Estimates, from a fitted model

Columns: ML-estimated band gap [eV]; ML-estimated highest phonon frequency [wavenumbers]; ML-estimated energy of formation [eV atom⁻¹]; ML-estimated bulk modulus [gigapascals]; ML-estimated nanoindentation hardness [GPa]
In1.92V0.08O3: 3.17, 666, -1.92, 178, 9
GeTl3SbTe7: 0.46, 222, -0.17, 23.8, 0.76
K3InSi3P4O19: 6.00, 1278, -2.70, 58, 4.9
Tm0.995La0.005PO4: 8.63, 1064, -3.42, 158, 7.7
CuIn0.76Al0.24S2: 1.75, 432, -0.70, 74, 3.0
MnAsPO: 0.93, 709, -0.93, 52, 5.4
Cu2.06Co0.714Zn0.306Ge0.57Si0.41Se4: 1.26, 389, -0.39, 69, 3.2
Cd2SnS4: 2.17, 347, -0.66, 48.6, 2.0